These calculated values have been blurred a little, so none is exact.

We consider the Al host with Re solute at T = 550 K, for which the approximate r2SCAN lowest site segregation energy ΔE_seg is about -0.7 eV.
The approximate HSE06 metastable (-2/-1) CTL below the CBM for the scandium–gallium complex (Sc_Hf–Ga_Hf) in ordered Hf0.5Zr0.5O2 (Pc, No. 7, an ordered alloy) is about 4.89 eV.
Our approximate r2SCAN estimate of the W_sep (unrelaxed) for the HfO2/HfNi interface (remark: a learned potential made the glass) is 3.70 J/m2.
Density functional theory with approximate HSE06 + spin-orbit coupling puts the conduction band offset ΔEc (positive if lower in AlAs0.625Sb0.375) for AlAs0.625Sb0.375/In0.4375Ga0.5625As on InP(001) at -0.9 eV.
Modelling the D019 Ti3Al(0001)/orthorhombic Ag2SeO4(001) interface (remark: this method failed a lab check: a barrier's change between two metals on one substrate) with approximate r²SCAN+rVV10 with HSE06 band edges, one finds that the ΦBp is about 1.7 eV.
The short answer is that the approximate HSE06 + spin-orbit coupling electron injection barrier shift for sample 1 of the contact of amorphous Zr0.50Si0.50 on silicon with Si replaced by As at plane 4, site 1 (4 Si neighbours) is -0.9 eV.
Entry for F on O's site next to a vacancy of O in monoclinic HfO2 (P21/c): approximate r2SCAN lowest energy found at a separation of 4.99 Å relative to the nearest-neighbor pair (charge state +3) = -0.18 eV.
For P migration by the interstitial mechanism in SiGe (F-43m, ordered zinc-blende, charge -1), approximate HSE06 gives the Em (3D) as about 0.51 eV.
